compound & symmetry & theory & direct-transition absorption onset at α = 1 × 10⁴ cm⁻¹ [eV] \\
\hline
Cs2NaAmBr6 & Fm-3m & ML-r2SCAN+rVV10 shifted to the HSE06 gap & 2.72 \\